Rough figures, taken from calculations and perturbed at random

approximate HSE06 run on m-HfO2, N(O)-N(O) finished: E(+3/+2) - E_VBM = 1.77 eV